Estimated by a model fitted to DFT

P-62m TaN(10-11) on P6/mmm LaGa2(0001) by ML-predicted r²SCAN+rVV10 => work of separation 2.45 J/m²
film of orthorhombic strontium zirconate (001) on spinel magnesium orthogermanate (110) by ML-predicted r²SCAN+rVV10 => work of separation 3.1 J/m²
film of tetragonal CoPt(001) on orthorhombic V3B4(001) by ML-predicted r²SCAN+rVV10 => work of separation 4.73 J/m²
film of NaCl-type lanthanum bismuthide (100) on D8m pentavanadium trisilicide (100) by ML-predicted r²SCAN+rVV10 => work of separation 2.34 J/m²